These calculated values have been blurred a little, so none is exact.

For the unrelaxed work of separation for Cu3Ru/a-SiO2 (remark: a learned potential made the glass), the approximate r2SCAN value is about 0.58 J/m².
Question: For 1L ZrS3 supported on Ta2Se, what is the unrelaxed work of separation in approximate r2SCAN+rVV10? Answer: 0.44 J/m².
Note on 1L PtS2 supported on Ni(100): unrelaxed work of separation with approximate r2SCAN+rVV10 is about 2.09 J/m².
Approximate r2SCAN puts the unrelaxed work of separation for crystalline Rh3Ti on amorphous ZrO2 with 4.5 O/nm² between them (remark: a learned potential made the glass) at 3.17 J/m².
The entry for monolayer arsenene on MoSi2(110) records the approximate r2SCAN+rVV10 unrelaxed work of separation as about 1.40 J/m².
The predicted unrelaxed work of separation for 1L GaTe supported on WSi2(110), using approximate r2SCAN+rVV10, is 0.78 J/m².
Our approximate r2SCAN+rVV10 estimate of the unrelaxed work of separation for 1L WSSe (S side down) supported on Fe(110) is 1.46 J/m².
Evaluating the unrelaxed work of separation for 1L WS2 supported on W(100) with approximate r2SCAN+rVV10 gives 1.85 J/m².
The predicted unrelaxed work of separation for 1L HfSe2 supported on In(101), using approximate r2SCAN+rVV10, is about 0.40 J/m².
Note on AlCd/a-HfO2 (remark: a learned potential made the glass): unrelaxed work of separation with approximate r2SCAN is about 1.54 J/m².
Approximate r2SCAN unrelaxed work of separation for crystalline HfZrN2/a-Al2O3 (remark: a learned potential made the glass): about 0.81 J/m².
With exchange and correlation described by approximate r2SCAN+rVV10, the unrelaxed work of separation for 1L InSe supported on Zn(0001) is 0.68 J/m².
Going by approximate r2SCAN+rVV10, the unrelaxed work of separation for 1L HfS2 supported on RhTe2 should be about 0.19 J/m².
Method: approximate r2SCAN; property: unrelaxed work of separation; structure: Ir3Sc on amorphous HfSiO4 (remark: a learned potential made the glass); value: 2.17 J/m².
